These calculated values have been blurred a little, so none is exact

{"formula": "Sc2O3", "sg": "Ia-3", "case": "interstitial Ag diffusion, bixbyite, charge +1", "xc": "approximate HSE06", "long-range migration barrier (in all three dimensions) [eV]": 1.26}
{"formula": "La2O3", "sg": "P-3m1", "case": "Si atom at an interstitial site in charge state 0, hexagonal", "xc": "approximate r2SCAN", "migration enthalpy (within the (0 0 1) plane) [eV]": 0.95}
{"formula": "GaN", "sg": "P63mc", "case": "As migration by the interstitial mechanism, wurtzite, charge +3", "xc": "approximate r2SCAN", "kinetic barrier to long-range diffusion (within the (0 0 1) plane) [eV]": 0.9}
{"formula": "BeO", "case": "interstitially diffusing Mo carrying total charge +2, wurtzite, unpaired electrons: 2", "xc": "approximate HSE06", "energy barrier for diffusion (excluding formation) (within the (0 0 1) plane) [eV]": 1.59}
{"formula": "AlN", "sg": "P63mc", "case": "interstitial K [+1], wurtzite", "xc": "approximate r2SCAN", "remark": "r2SCAN's barrier changed by +0.34 eV from the smaller supercell to the larger, so it may not be converged in the cell's size", "long-range migration barrier (within the (0 0 1) plane) [eV]": 1}
{"formula": "rhombohedral LaAlO3", "case": "+4 state of interstitial C atoms", "xc": "approximate r2SCAN", "migration enthalpy (within the (0 0 1) plane) [eV]": 2.68}
{"formula": "GaSb", "case": "Si(i) [0], zinc-blende", "xc": "approximate r2SCAN", "migration enthalpy (in all three dimensions) [eV]": 0.83}
{"formula": "CdTe", "sg": "F-43m", "case": "C interstitial in the 0 charge state, zinc-blende, unpaired electrons: 2", "xc": "approximate r2SCAN", "remark": "If the spin changes on the way, to 0 unpaired electrons, the barrier in r2SCAN could be as low as 0.78 eV; If the spin changes on the way, to 0 unpaired electrons, the barrier in HSE06 could be as low as 0.80 eV", "rate-limiting migration barrier (in all three dimensions) [eV]": 1.15}
{"formula": "rhombohedral LiTaO3", "case": "substitutional F on the O sublattice diffusing with a O vacancy with charge +1", "xc": "approximate HSE06", "energy barrier for diffusion (excluding formation) (at least along [1 2 -1]) [eV]": 2.15}
{"formula": "MoS2", "sg": "P63/mmc", "case": "migration of interstitial aluminum, bulk 2H, charge +1", "xc": "approximate r2SCAN", "hopping barrier for long-range diffusion (within the (0 0 1) plane) [eV]": 1.34}
{"formula": "Al2O3", "sg": "R-3c", "case": "Ga hopping via vacancies, corundum, on Al's site, paired with a vacancy of Al, charge -3", "xc": "approximate r2SCAN", "hopping barrier for long-range diffusion (in all three dimensions) [eV]": 2.78}
{"formula": "crystalline InGaZnO4, with Ga and Zn ordered in rows", "case": "interstitial Si [+4]", "xc": "approximate HSE06", "remark": "In r2SCAN a form with the displaced host atom further from the guest, or the host further rearranged, lies up to 0.4 eV below the lowest compact form", "migration barrier (along [0 1 0]) [eV]": 2.31}
{"formula": "GaAs", "sg": "F-43m", "case": "Cu(i) in charge state +1, zinc-blende", "xc": "approximate r2SCAN", "kinetic barrier to long-range diffusion (in all three dimensions) [eV]": 0.01}
{"formula": "3C-SiC", "case": "interstitial Ru atom, q = +2", "xc": "approximate r2SCAN", "migration enthalpy (in all three dimensions) [eV]": 3.21}
{"formula": "SnO2", "case": "W_int in the +3 charge state, rutile, unpaired electrons: 1", "xc": "approximate HSE06", "remark": "r2SCAN's barrier changed by +0.36 eV from the smaller supercell to the larger, so it may not be converged in the cell's size; In r2SCAN, at the lowest form, a mostly filled level lies 0.40 eV above the host's conduction edge, so with that method's gap the defect may not hold this charge there", "migration barrier (within the (0 0 1) plane) [eV]": 1.85}
{"formula": "rock-salt ZrN", "case": "F atom at an interstitial site", "xc": "approximate r2SCAN", "diffusion barrier (in all three dimensions) [eV]": 1.67}
{"formula": "Y3Al5O12", "case": "S_O + V_O complex in charge state +2, garnet", "xc": "approximate r2SCAN", "migration energy (in all three dimensions) [eV]": 2.08}
{"formula": "bulk hexagonal BN", "case": "mobile interstitial Ta [+2], unpaired electrons: 3", "xc": "approximate r2SCAN", "activation energy for migration (within the (0 0 1) plane) [eV]": 1.57}
{"formula": "Si", "sg": "Fd-3m", "case": "Ti_i in charge state 0, diamond-cubic, unpaired electrons: 2", "xc": "approximate r2SCAN", "hopping barrier for long-range diffusion (in all three dimensions) [eV]": 1.88}